Within ML-DFT (r2SCAN), antimony in copper at 650 K is found to have a ΔG_seg (bulk → GB) of -0.72 eV.

Within ML-DFT (r2SCAN), MoCaMgBaO6 in F-43m is found to have an effective hole mass of 2.06 m_0.

CsRbLiBiO3 in P21/m (temperature: 300) was studied in ML-DFT (r2SCAN), where its isotopically pure average lattice thermal conductivity at room temperature (r2SCAN, BTE) equals 0.98 W m-1 K-1.

Pmmn Ag3Sn(001) on Pnma SrCO3(100) was studied in ML-r2SCAN+rVV10 (remark: this method failed a lab check), where its separation work equals 0.50 J/m².

LiNa3P2O7 in C2221 was studied in ML-hybrid DFT (HSE06), where its ε_s equals 7.7.

ScCdAsS in Pca21 was studied in ML-r2SCANh, where its high-frequency dielectric constant ε_∞ equals 7.61.

the Ga0.9375In0.0625As/GaP0.125As0.875 heterojunction on In0.375Ga0.625P(001) was studied in ML-HSE06+SOC (remark: this method failed a lab check), where its barrier height for electrons going from In0.0625Ga0.9375As to GaAs0.875P0.125 equals 0.16 eV.

SrY2ZrN4 (strontium yttrium zirconium nitride) in Cmcm was studied in ML-DFT (r2SCAN), where its heat of formation equals -1.72 eV/atom.

Within ML-DFT (r2SCAN), the Mg/amorphous SiO2 interface (remark: a learned potential made the glass; this method failed a lab check) is found to have an effective gate work function φ_m,eff of 3.37 eV.

Within ML-hybrid DFT (HSE06), Rb2CuAuF8 in Immm is found to have an estimated band-gap energy of 3.46 eV.

glassy Ti0.74W0.26O1.76N0.33 was studied in ML-r2SCAN+rVV10 (remark: a learned potential made the glass), where its density (d) equals 5.01 g/cm3.

B-terminated TiB2(0001) covered by Cu(111) was studied in ML-r2SCAN+rVV10 (remark: this method failed a lab check), where its ideal work of separation (W_sep) equals 4.05 J/m².